# Estimates from a network trained on simulations for materials that may not exist (not simulated directly)

Calculations on the Fm-3m HfO2(110)/P63/mmc YCuO2(11-22) heterojunction, coincidence cell 3 with ML-r²SCAN+rVV10 with HSE06 band edges yield a valence band lineup (HfO2 measured from YCuO2) of -1.50 eV. Calculations on the R-3m SrZrN2(10-14)/I23 Bi12GeO20(100) heterojunction with ML-r²SCAN+rVV10 with HSE06 band edges yield a valence band lineup (SrZrN2 measured from Bi12GeO20) of 1.73 eV. With ML-r²SCAN+rVV10 with HSE06 band edges, we obtain for the Fm-3m LiI(100)/Pbca ZnAs(100) heterojunction a valence band lineup (LiI measured from ZnAs) of -1.59 eV. With ML-r²SCAN+rVV10 with HSE06 band edges, we obtain for P-6m2 InSe(0001) on Ia-3 AgSbF6(110) a valence band lineup (InSe measured from AgSbF6) of 2.22 eV.